Estimated by a model fitted to DFT

{"compound": "polar orthorhombic hafnia", "system": "interstitial Pd (Pdᵢ) diffusion, neutral charge state", "method": "estimated r2SCAN", "migration barrier [eV]": 1.16}